Machine-learning estimates, not calculations

According to surrogate r2SCAN+rVV10, the MgTe2 (110)/cubic ZrO2 (110) interface has a work of separation of 0.99 J/m².
According to surrogate r2SCAN+rVV10, the cubic C (110)/Ca2Ta2O7 (100) interface has a work of separation of 1.13 J/m².
At the surrogate r2SCAN+rVV10 level, the LaRh2 (110)/IrO2 (100) interface shows a work of separation of 4 J/m².
According to surrogate r2SCAN+rVV10, the NbRu (101)/SnWO4 (010) interface (remark: this method failed a lab check: work of separation) has a work of separation of 1.82 J/m².